interface of GaAsP (P fraction 0.6875) with In₀.₁₂₅Al₀.₈₇₅As₀.₈₁₂₅P₀.₁₈₇₅, (001) orientation, at the in-plane lattice constant of AlAs / ML-HSE06 + spin-orbit coupling (remark: this method failed a lab check) / CBM of In₀.₁₂₅Al₀.₈₇₅As₀.₈₁₂₅P₀.₁₈₇₅ relative to GaAs₀.₃₁₂₅P₀.₆₈₇₅: -0.04 eV
Ca2CoInNi6 (C2/m) / ML-r2SCAN+U (remark: without LO-TO splitting) / highest phonon wavenumber at q = 0 (without LO–TO splitting): 311 cm^-1
PbSnI₆ (P3̄m1), H in an interstitial position (Hᵢ) / an ML model of the study of a defect (r2SCAN+rVV10, against HSE06's band edges, with one trapped carrier's self-interaction removed) (remark: further charges may be stable) / defect formation energy at mid-gap under the most favorable growth conditions: 1.56 eV
BaNa₂Ti₂SiSb (Cmmm), (130) facet / ML-r2SCAN meta-GGA / work function φ: 2.77 eV
chalcopyrite CaGeN₂, (102) facet / ML-r2SCAN+U / E_surf: 1.62 J m⁻²
interface of GaAsP (P fraction 0.4375) with GaP, (001) orientation, at the in-plane lattice constant of InP / ML-HSE06 + spin-orbit coupling (remark: this method failed a lab check) / CBM of GaP relative to GaAs₀.₅₆₂₅P₀.₄₃₇₅: -0.10 eV
Ni9Au (P4/nmm) / ML-r2SCAN meta-GGA / predicted VBM–CBM gap: 0.00 eV
non-crystalline Ge₀.₃₇Ta₀.₃₁Zr₀.₁₈Hf₀.₁₄O₂.₁₅₅ / ML-r2SCAN+rVV10 (remark: a learned potential made the glass) / mass per unit volume: 6.11 g/cm3
CaLaCuSeS₂ (Cmcm) / ML-HSE06 hybrid DFT / electronic dielectric constant: 5.77
AgScO₂ (P2₁/m) / ML-r2SCAN+rVV10 / electron effective mass: 0.68 m₀
F-43m ZnS(111)A on P42/mnm NiF2(110) / ML-r2SCAN+rVV10 with HSE06 band edges / VBM of ZnS relative to NiF₂: 2.08 eV
monolayer α-In2Se3 (tetrahedral In down) on NiAl(110) / ML-r2SCAN+rVV10 with HSE06 band edges (remark: this method failed a lab check) / n-type SBH: 0.56 eV
Na₅Ge (P6/mmm) / ML-r2SCAN meta-GGA / compression modulus: 12.6 GPa
SrCaZn₄ (Imm2) / ML-PBEsol + spin-orbit coupling / resistivity ρ at 300 K: 28.1 μΩ-cm
Ba2In2O5 (Ima2) / ML-r2SCAN+U / hole eff. mass: 0.76 m₀
1L PdS₂ supported on PtTe / ML-r2SCAN+rVV10 / ideal work of separation (unrelaxed): 0.32 J m⁻²
tetragonal SnF₄(001) on a hexagonal AgCoO₂(0001) substrate / ML-r2SCAN+rVV10 with HSE06 band edges / VBM of SnF₄ relative to AgCoO₂: -4.03 eV
AcZr3Tl4Pd4 (Ama2) / ML-r2SCAN meta-GGA / shear modulus: 37.9 GPa
Mn₃ClF₅ (Cmmm) / ML-r2SCAN+U+rVV10 / predicted VBM–CBM gap: 3.58 eV
CaYSi2 (Amm2) / ML-r2SCAN meta-GGA / compression modulus: 72 GPa
ScRe2 on H-terminated diamond(111) / ML-r2SCAN meta-GGA / interfacial energy γ: 1.27 J m⁻²
interface of SiGe (Ge fraction 0.3125) with ZnCdSe (Zn fraction 0.8125), (110) orientation, at the in-plane lattice constant of Si₀.₅Ge₀.₅ / ML-HSE06 + spin-orbit coupling (remark: this method failed a lab check) / CBM of Zn₀.₈₁₂₅Cd₀.₁₈₇₅Se relative to Si₀.₆₈₇₅Ge₀.₃₁₂₅: 0.05 eV
InGaSb₂ with an amorphous Y₀.₆Mg₀.₄O₁.₃ overlayer / ML-r2SCAN with hybrid band edges (remark: a learned potential made the glass; this method failed a lab check) / conduction-band offset ΔE_c (Y₀.₆Mg₀.₄O₁.₃ relative to InGaSb₂): 2.71 eV
ScNi on top of 4H-SiC(0001̄) / ML-r2SCAN with HSE06 band edges (remark: this method failed a lab check) / n-type SBH: 1.35 eV
SrAg₈Zn₁₅Al₈O₃₂ (I4̄) / ML-r2SCANh / predicted VBM–CBM gap: 1.76 eV
Sc₃SeS (P2₁/m) / ML-r2SCAN meta-GGA / E_f: -1.51 eV atom⁻¹
interface of GaSb with InAsP (P fraction 0.6875), (001) orientation, at the in-plane lattice constant of InP₀.₅₆₂₅Sb₀.₄₃₇₅ / ML-HSE06 + spin-orbit coupling (remark: this method failed a lab check) / CBM of InAs₀.₃₁₂₅P₀.₆₈₇₅ relative to GaSb: -0.54 eV
Si0.8125Ge0.1875/Si0.96875Sn0.03125 on Ge0.9Sn0.1(001) / ML-HSE06 + spin-orbit coupling (remark: this method failed a lab check) / VBM of Si₀.₈₁₂₅Ge₀.₁₈₇₅ relative to Si₀.₉₆₈₇₅Sn₀.₀₃₁₂₅: 0.05 eV
Sc₉Zn₂Cd₂Ir₉C₆N₆ (P1) / ML-r2SCAN meta-GGA / shear modulus: 93 GPa
CuPd(110)/Ga-terminated Ti₂GaC(0001) / ML-r2SCAN+rVV10 (remark: this method failed a lab check) / W_sep: 3.59 J m⁻²
interface of GaP with GaAs, (001) orientation, at the in-plane lattice constant of Al₀.₆₂₅Ga₀.₃₇₅As / ML-HSE06 + spin-orbit coupling (remark: this method failed a lab check) / CBM of GaAs relative to GaP: -0.01 eV
YN (Fm3̄m), C-for-N substitution (CN) / ML-HSE06 hybrid DFT (remark: further charges may be stable) / (−/0) defect level above the top of the valence band: 0.70 eV